Surrogate-model predictions

{"compound": "4H-SiC", "space_group": "P63mc", "system": "vacancy of Si next to interstitial Cl", "method": "ML-predicted HSE06", "remark": "shallow levels aren't counted", "(0/-1) charge transition level above the VBM [eV]": 1.87}